Learned estimates of DFT results for known or invented materials

[ML-DFT (r2SCAN)] La7U14Pt3Rh6 (space group Ibam, #72): phonon-limited resistivity at 300 K = 213 μΩ cm
[ML-DFT (r2SCAN)] PbMo2 (space group Fd-3m): phonon-limited resistivity at 300 K = 42.9 μΩ cm
[ML-DFT (r2SCAN)] ScTi3C3N (space group R3m): phonon-limited resistivity at 300 K = 19.3 μΩ cm
[ML-DFT (r2SCAN)] K2Tb3Te6 (space group C2/m, #12): phonon-limited resistivity at 300 K = 71 μΩ cm
[ML-DFT (r2SCAN)] Mn14VFe7B15 (space group Pc): phonon-limited resistivity at 300 K = 70 μΩ cm
[ML-DFT (r2SCAN)] Y8Al6Ga19 (space group Immm, #71): phonon-limited resistivity at 300 K = 36.8 μΩ cm
[ML-DFT (r2SCAN)] Ba6As2NS (space group P21/c, #14): phonon-limited resistivity at 300 K = 192 μΩ cm
[ML-DFT (r2SCAN)] Ti5Nb2B3 (space group R-3m): phonon-limited resistivity at 300 K = 76 μΩ cm
[ML-DFT (PBEsol)] Na2LiAl3Ge3 (space group Im-3m, #229): phonon-limited resistivity at 300 K = 77 μΩ cm
[ML-DFT (r2SCAN)] Ca4La3Ga7Ni6 (space group P4, #75): phonon-limited resistivity at 300 K = 107 μΩ cm
[ML-DFT (r2SCAN)] Y7Ni16 (space group I-42m, #121): phonon-limited resistivity at 300 K = 82 μΩ cm
[ML-DFT (r2SCAN)] MgZr5In7Ga2 (space group C2/m, #12): phonon-limited resistivity at 300 K = 32.2 μΩ cm